Estimates, from a fitted model

ML-estimated formation enthalpy [eV atom⁻¹]:
CdHBrO -1.17
MgH$_8$SeO$_8$ -1.26
PtP -0.57
Pt$_2$SnCs$_4$F$_{16}$ -2.40
CoCs$_3$F$_6$ -2.74
Ca2PdF6 -3.33
Ti$_3$Ge -0.48
Sr3CaSn3F20 -3.39